Rough figures, taken from calculations and perturbed at random.

In this work, the metastable (-3/-4) level's depth below the conduction band minimum for Va(O)–Va(Be) in wurtzite beryllia (P63mc) (remark: v_Be–v_O(-4) is lower with its parts further apart; v_Be–v_O(-4) may not be converged) at the approximate DFT-HSE06 level is about 0.34 eV.
Going by approximate DFT-r2SCAN, the (-2/-3) level relative to the valence band maximum for Va(Si)–Mg(Si) in 4H-silicon carbide (remark: Mg_Si–v_Si(-2) can rearrange into a lower defect; Mg_Si–v_Si(-3) can rearrange into a lower defect; Mg_Si–v_Si can rearrange into a lower defect) should be about 2.0 eV.
Property: metastable (0/-1) level relative to the valence band maximum; system: Cl on O's site next to Hf on Al's site in alpha-Al2O3 (R-3c) (remark: Cl_O–Hf_Al(0) has rearranged away from the named sites; the host may rearrange around Cl_O–Hf_Al(0)); approximate DFT-r2SCAN value: 6.69 eV.
For the binding energy of the complex for In(Hf)′ + Ta(Hf)^{×} ⇌ (In(Hf)-Ta(Hf))′ (positive if bound) of Ta(Hf)–In(Hf) in m-hafnia, approximate PBE0 yields about -0.27 eV.
The approximate DFT-HSE06 functional places the segregation energy from bulk GaN for interstitial Cl at the In0.25Ga0.75N/GaN(0001) interface (2.85×10¹⁴/cm²) at -1.08 eV.
Using approximate DFT-r2SCAN, we find that the W_sep (unrelaxed) for amorphous Al2O3 with a Zn overlayer (remark: a learned potential made the glass) is about 1.17 J/m².
The approximate DFT-r2SCAN number for the activation energy of the diffusion coefficient of the Mo–vacancy pair moving on the Ir sublattice in iridium (Ir) is about 4.93 eV.
The approximate DFT-HSE06 prediction for the binding energy of the complex for neutral defects (positive if bound) of C on O's site next to F on O's site in bixbyite In2O3 (Ia-3) is 0.06 eV.
